These calculated values have been blurred a little, so none is exact

- monoclinic HfO2, nearest-neighbor pair of Si replacing a Hf atom and a Si_Hf substitution: approximate HSE06 E_B (neutral) 0.81 eV
- monoclinic ZrO2, C occupying one O site and one Ga atom in place of a host Zr atom side by side: approximate HSE06 (remark: the host may rearrange around C_O–Ga_Zr(+5); C_O–Ga_Zr(+5) may not be converged) thermodynamic charge transition level (+5/+3) from the valence band 2.44 eV
- α-quartz SiO2 [P3221], Sn-on-Si substitution and the S-on-O substitution on neighbouring sites: approximate HSE06 (remark: S_O–Sn_Si(+3) may not be converged; S_O(+2) may not be converged; the host may rearrange around S_O(+2)) binding energy for E_F pinned at the valence band's top 2.31 eV
- HfZrO4 [Pc], substitutional W on the Hf site as a nearest neighbour of Sr at a site normally held by Hf, an ordered alloy: approximate HSE06 (remark: some electrons of Sr_Hf–W_Hf(-6) may be the host's own; Sr_Hf–W_Hf(-6) may not be converged; some electrons of W_Hf(-4) may be the host's own) fixed-charge binding energy for Sr_Hf(-2) + W_Hf(-4) → Sr_Hf–W_Hf(-6) -0.41 eV